Estimates, from a fitted model

For each compound: ML-estimated work function [electron-volts]; ML-estimated Debye characteristic temperature [kelvins]
Nb0.8142N0.0708B2 is 4.5, 865
Fe9NdZr6 is 3.5, 319
Pm-3m BaPt6 is 4.3, 248
Al4Ge3 is 4.5, 376
BrIPb is 5.0, 104
I4/mcm GeTi2 is 3.8, 487
Co0.01Fe0.99 is 4.7, 466
La0.68Sr0.32B6 is 2.5, 796
As2Fe3 is 4.4, 310
C2/m GdO2 is 4.5, 390
TlBi0.2Sb0.8Te2 is 4.8, 162
BaCdHg2Te4 is 4.9, 142
AgFLaSe is 4.5, 255
Pm-3m Pr0.8Er0.2B5.87 is 3.1, 659
Sb0.54Cr1.46Te3 is 5.0, 189
Zr0.94O0.06 is 3.9, 264
P3Ru2 is 5.1, 564
Sr0.46Gd0.54C6 is 3.9, 492
BaNi is 2.3, 152
Pr0.99Y0.01B6.2 is 3.1, 687
Sb3SiY is 4.6, 224
Cd0.92Mg0.08Se is 4.9, 184
Cu2Sn2Te5 is 5.1, 178
Ta2SnTe4 is 4.4, 171